Task: estimate the ML-r2SCAN result for BaSrFe2Ni2Ir2 (space group P-3c1).
Answer: absorption of a small sphere in water (700 to 1350 nm) 4.7 μm²/μm³

Q: What does ML-r2SCAN give for YFe2Pd5 (space group I4/mmm)?
A: The absorption of a small sphere in water (700 to 1350 nm) is 4.8 μm²/μm³.

Task: estimate the ML-r2SCAN result for Al4Ga4Ni9Sn2Au2 (space group I4/mmm).
Answer: absorption of a small sphere in water (700 to 1350 nm) 6.4 μm²/μm³

Task: estimate the ML-r2SCAN result for SrScCo6Ni4As26 (space group I4mm).
Answer: absorption of a small sphere in water (700 to 1350 nm) 2.7 μm²/μm³

Q: What does ML-r2SCAN give for SrRhAs2 (space group R-3m)?
A: The absorption of a small sphere in water (700 to 1350 nm) is 7.2 μm²/μm³.

Q: What does ML-r2SCAN give for Ta2TiSbAs4 (space group Cmm2)?
A: The absorption of a small sphere in water (700 to 1350 nm) is 4.2 μm²/μm³.

Q: What does ML-r2SCAN give for Zr8SeO3 (space group P3m1)?
A: The absorption of a small sphere in water (700 to 1350 nm) is 4.9 μm²/μm³.

Q: What does ML-r2SCAN give for Hf4CuZn3 (space group P4/mmm)?
A: The absorption of a small sphere in water (700 to 1350 nm) is 4.6 μm²/μm³.

Q: What does ML-r2SCAN give for Ce2Mg4IrO (space group Amm2)?
A: The absorption of a small sphere in water (700 to 1350 nm) is 6.0 μm²/μm³.

Task: estimate the ML-r2SCAN result for Hf2CuGa5 (space group P21).
Answer: absorption of a small sphere in water (700 to 1350 nm) 4.5 μm²/μm³

Task: estimate the ML-r2SCAN result for ZrPdSi3 (space group I4mm).
Answer: absorption of a small sphere in water (700 to 1350 nm) 3.8 μm²/μm³

Q: What does ML-r2SCAN give for Rh12As5 (space group I4/m)?
A: The absorption of a small sphere in water (700 to 1350 nm) is 4.1 μm²/μm³.